Machine-learning estimates, not calculations

ML-estimated HSE run on baddeleyite-type hafnium oxide, Mg_Hf–Mn_i pair finished: pairing energy (energy released on pairing) for Mg_Hf^{2-} + Mn_i^{2+} → (Mg_Hf–Mn_i)^{0} = 1.98 eV
surrogate HSE run on β-gallium oxide, F_O–Cr_i pair finished: pairing energy (energy released on pairing) for F_O^{+} + Cr_i^{2+} → (F_O–Cr_i)^{3+} = -0.78 eV